Estimated by a model fitted to DFT

Q: What does estimated HSE06 give for the Al_Si-Li_i complex in α-quartz SiO2?
A: The fixed-charge binding energy for Al_Si(-1) + Li_i(+1) → Al_Si–Li_i(0) is 1.28 eV.

Task: estimate the estimated HSE06 result for a nearest-neighbor pair of a Zn_i interstitial and Te substituting for O in wurtzite ZnO (P63mc).
Answer: binding energy of the neutral pair 0.39 eV

Task: estimate the surrogate HSE06 result for the K_Ti-Y_Ti complex in rutile TiO2.
Answer: binding energy (positive if they attract) (K_Ti(+1) + Y_Ti(0) → K_Ti–Y_Ti(+1)) 0.28 eV

Task: estimate the ML-estimated HSE06 result for the Ti_Ge substitutional defect immediately neighbouring one Cl atom in an interstitial position in germanium.
Answer: binding energy at E_F = mid-gap 0.62 eV